Surrogate-model predictions

Formula  Functional  Remark  Interfacial work of separation [J/m2]
Im-3m K(100) on I4/m Nb5Te4(110)  ML-estimated r²SCAN+rVV10  -  0.53
Co2Al9(101)/PtSn2(111) junction  ML-estimated r²SCAN+rVV10  -  1.88
I-42d CuInS2(101) on R-3m NaErS2(0001)  ML-estimated r²SCAN+rVV10  -  0.37
BaMoO3(100)/cubic C(100) junction  ML-estimated r²SCAN+rVV10  this method failed a lab check: work of separation  3.7
Fd-3m LuRh2(110) on R-3m LiPb(10-11)  ML-estimated r²SCAN+rVV10  -  2.58
CaBr2(100)/ZnV2O6(10-1) junction  ML-estimated r²SCAN+rVV10  -  0.39
PtSi(101)/NdGa2(0001) junction  ML-estimated r²SCAN+rVV10  -  3.02
Cmcm NbB(010) on P2/c InTaO4(010)  ML-estimated r²SCAN+rVV10  this method failed a lab check: work of separation  3.2
TiGe2(111)/ScSi(001) junction  ML-estimated r²SCAN+rVV10  -  2.24
Imma NiFe2O4(100) [spinel (110)] on Fddd Ag2SeO4(011)  ML-estimated r²SCAN+rVV10  -  1.32
Tl(0001) on WB(112) (α-MoB structure)  ML-estimated r²SCAN+rVV10  this method has passed no lab check, and failed one on pairs that react  1.49
PdCoO2(01-12)/TbVO4(100) junction  ML-estimated r²SCAN+rVV10  this method failed a lab check: work of separation  1.15
Cr2AlC(10-10)/FeCo(110) junction  ML-estimated r²SCAN+rVV10  -  3.08
VFeSb(110)/rhombohedral MoS2(0001) junction  ML-estimated r²SCAN+rVV10  -  0.81
VTc(111)/BiI3(0001) junction  ML-estimated r²SCAN+rVV10  this method failed a lab check: work of separation  1.56
Ta2Te3(20-1)/K(100) junction  ML-estimated r²SCAN+rVV10  -  0.84
FeAl6(111)/ZrTe2(0001) junction  ML-estimated r²SCAN+rVV10  -  0.59
PtIn2(111)/LuS(100) junction  ML-estimated r²SCAN+rVV10  -  1.31
hexagonal MoS2(0001)/Na2Se(110) junction  ML-estimated r²SCAN+rVV10  -  0.27
P63/mmc Sr(10-10) on Pm-3m LiTl(100)  ML-estimated r²SCAN+rVV10  -  1.29
Al(111)/GaPO4(0001) junction  ML-estimated r²SCAN+rVV10  this method failed a lab check: work of separation  2.16
Cr2O3(01-12)/YNbO4(010) junction  ML-estimated r²SCAN+rVV10  -  1.84
Ti(0001) on MoN(10−11) (δ-MoN type)  ML-estimated r²SCAN+rVV10  this method has passed no lab check, and failed one on pairs that react  5.39
Re(0001) on Ti2N(101) (anti-rutile type)  ML-estimated r²SCAN+rVV10  this method has passed no lab check, and failed one on pairs that react  3.87
CoSi(110)/Sr2SnS4(100) junction  ML-estimated r²SCAN+rVV10  this method failed a lab check: work of separation  0.75
P4/mmm TiAlN2(110) [rock salt (100)] on P4/mmm CuAu(101)  ML-estimated r²SCAN+rVV10  -  1.78
SrPd5(10-10)/tetragonal GeO2(110) junction  ML-estimated r²SCAN+rVV10  this method failed a lab check: work of separation  1.65
P63/mmc Tm(10-10) on P63/mmc Mg(10-11)  ML-estimated r²SCAN+rVV10  -  1.83
AlN(11-20)/TaON(100) junction  ML-estimated r²SCAN+rVV10  -  3.4
Fe(100)/Ti2C(100) junction  ML-estimated r²SCAN+rVV10  -  3.59
NbAs(001)/Lu2Ti2O7(110) junction  ML-estimated r²SCAN+rVV10  this method failed a lab check: work of separation  2.21
VNi3(112)/HfTe2(0001) junction  ML-estimated r²SCAN+rVV10  -  1.38